Machine-learning estimates (not calculations)

Crystal; Symmetry; Theory; Cohesive energy Ec [eV atom⁻¹]
CaPd6Sb2; P-3m1; ML-DFT (r2SCAN); 4.07
BaY3Ti2; P4/mmm; ML-DFT (r2SCAN); 3.80
Al4Co3Ir6Pd; C2/m; ML-DFT (r2SCAN); 5.87
Ti3Rh4Sb; Pmma; ML-DFT (r2SCAN); 5.54